cubic MgAg(100)/rhombohedral Bi$_{2}$Te$_{2}$Se(0001) Schottky contact by ML-r2SCAN+rVV10 with HSE06 band edges (remark: this method failed a lab check) -> n-SBH -0.84 eV